Surrogate-model predictions

rhombohedral SmSI (0001)/tetragonal InGaP₂ (100) [zincblende (110)]; estimated r²SCAN+rVV10; W_sep: 0.22 J m-2
antifluorite Ir₂P (100)/α-Pt₂Si (112); estimated r²SCAN+rVV10; W_sep: 3.91 J m-2
tetragonal Bi₂O₂Se (101)/rhombohedral NiCl₂ (0001); estimated r²SCAN+rVV10; W_sep: 0.29 J m-2
monoclinic Sr₂Ru₃O₁₀ (100)/rhombohedral SbI₃ (0001); estimated r²SCAN+rVV10 (remark: this method failed a lab check: work of separation); W_sep: 0.32 J m-2
Fm-3m LaH2(111) on Fm-3m Rb2PtCl6(111); estimated r²SCAN+rVV10 (remark: this method failed a lab check: work of separation); W_sep: 2.06 J m-2
cubic NiAl (110)/trigonal TiTe₂ (0001); estimated r²SCAN+rVV10; W_sep: 0.77 J m-2
MoSi2-type OsAl₂ (001)/tetragonal Ca₄As₂O (001); estimated r²SCAN+rVV10; W_sep: 1.08 J m-2
cubic V₃Sb (111)/fcc Rh (111); estimated r²SCAN+rVV10; W_sep: 5.29 J m-2